Within ML-r2SCAN+U and PBEsol+U, SrTi₃SnO₉ (space group C222₁) is found to have an ε(0) of 40.2.
BaNaTePb₂Se₂ (space group P2₁2₁2) was studied in ML-DFT (r2SCAN), where its ε(0) equals 44.2.